# Approximate values from a learned model for possibly hypothetical materials (not first-principles results)

We ran ML-r²SCAN+rVV10 with HSE06 band edges on W(110) on In2O3(11−20) (corundum structure) and found that its Schottky barrier height for electrons is -0.74 eV.
When V(110) on Mo2N(101) (anti-anatase structure) is calculated with ML-r²SCAN+rVV10 (remark: this method failed a lab check), the ideal work of separation is 5.32 J/m2.